Estimates, from a fitted model

Columns: ML-estimated enthalpy of formation [eV per atom]; ML-estimated Knoop hardness [GPa]; ML-estimated bulk modulus [GPa]; ML-estimated Debye temperature [kelvins]; ML-estimated heat conductivity [W/(m K)]
Co2Sb2Se5: -0.32 2.2 46 223 1.62
Cu3SiS3O14: -1.55 5.5 54 426 2.42
palladium tantalum fluoride (PdTaF7): -2.72 2.8 19 212 2.18
Ce-In compound CeIn13 (Fm-3c): -0.17 1.1 48 157 18.3
Er2TeO2: -3.22 5.3 90 268 4.07
CaLa2(NiO3)2: -2.76 7.1 130 405 2.65
ZnHfO3: -3.00 10 180 442 4.88
ytterbium arsenide (YbAs2): -0.95 4.6 71 247 5.4